Machine-learning estimates, not calculations

With ML-r²SCAN+rVV10, we obtain for Fd-3m SrPd2(110) on top of Cmcm Nb2B3(010) a work of separation W_sep of 3.22 J m-2.
Calculations on Pm-3m Ti3AlC(100) on top of P-1 Nb2Se9(001) with ML-r²SCAN+rVV10 (remark: this method failed a lab check: work of separation) yield a work of separation W_sep of 3.23 J m-2.
With ML-r²SCAN+rVV10, we obtain for I4/mcm thallium monoselenide (211) on top of Ibam silicon diselenide (110) a work of separation W_sep of 0.25 J m-2.
With ML-r²SCAN+rVV10, we obtain for P4/nmm zirconium monosulfide (001) on top of F-43m beryllium sulfide (100) (remark: this method failed a lab check: work of separation) a work of separation W_sep of 0.94 J m-2.
Calculations on P6/mmm tantalum diboride (0001) on top of Pnma yttrium scandate (001) with ML-r²SCAN+rVV10 (remark: this method failed a lab check: work of separation) yield a work of separation W_sep of 2.37 J m-2.
With ML-r²SCAN+rVV10, we obtain for Fm-3m rhodium(111) on top of P-3m1 zirconium diselenide (0001) (remark: this method failed a lab check: work of separation) a work of separation W_sep of 1.49 J m-2.
With ML-r²SCAN+rVV10, we obtain for Pm-3n Nb3Pt(110) on Pm-3m YAg(110) a work of separation W_sep of 3.5 J m-2.
Calculations on P4/mmm CoPt(100) on I-42d CuGaSe2(103) with ML-r²SCAN+rVV10 (remark: this method failed a lab check: work of separation) yield a work of separation W_sep of 2.27 J m-2.
With ML-r²SCAN+rVV10, we obtain for Fm-3m ScB12(100) on I-42d CaGeN2(001) (remark: this method failed a lab check: work of separation) a work of separation W_sep of 3.6 J m-2.
With ML-r²SCAN+rVV10, we obtain for Im-3m vanadium(110) on top of Fm-3m lead(111) a work of separation W_sep of 2.41 J m-2.
Calculations on F-43m indium antimonide (100) on top of Pm-3m rubidium calcium fluoride (100) with ML-r²SCAN+rVV10 yield a work of separation W_sep of 0.55 J m-2.
Calculations on Fd-3m HfMo2(111) on top of R-3m bismuth telluride (0001) with ML-r²SCAN+rVV10 (remark: this method failed a lab check: work of separation) yield a work of separation W_sep of 2.22 J m-2.
With ML-r²SCAN+rVV10, we obtain for P42/mnm germanium dioxide (100) on top of P4/nmm lanthanum fluorosulfide (001) a work of separation W_sep of 0.29 J m-2.
Calculations on P-43m Cu3TaTe4(100) on I4/mmm SnF4(001) with ML-r²SCAN+rVV10 yield a work of separation W_sep of 0.44 J m-2.
Calculations on P4/mbm Mo3B2(110) on I4/mmm MoSi2(101) with ML-r²SCAN+rVV10 yield a work of separation W_sep of 5.25 J m-2.
Calculations on Cmcm sodium tetrafluoroaluminate (010) on top of P42/nmc zirconia(001) with ML-r²SCAN+rVV10 yield a work of separation W_sep of 0.68 J m-2.